crystal; symmetry; system; method; remark; result
Zn2Cu2As5O17; P2/m; -; ML-r²SCAN; -; me* 7.1 m0
Sc2Cr5AlSi2; P4/mbm; -; ML-r²SCAN; -; plasma energy ħω_p 2.14 eV
Sb; R-3m; indium dissolved at low concentration; ML-r2SCAN+rVV10; -; heat of solution with respect to the pure elemental solute 0.12 eV
Rb2SrCeO4; P2/m; neutral V_O, O-rich regime; ML-r²SCAN; -; formation energy 5.68 eV
Cu6GeWSe8; F-43m; Ge on Cu's site, in the growth that favours it most; ML-r2SCAN with HSE06 band edges; further charges may be stable; energy of defect formation with the Fermi level at the gap centre 1.15 eV
TiAlN2(001) [rock salt (100)] on a Si(110) substrate, lattice match 3; -; -; ML-r2SCAN+rVV10; this method failed a lab check; separation work 2.05 J/m2
SrPd6Si4(20-21) slab; P-6m2; -; ML-r²SCAN; -; WF 3.98 eV
Li5Mn10Ni6Pd9; Pmmm; -; ML-r²SCAN; -; heat of formation -0.32 eV atom⁻¹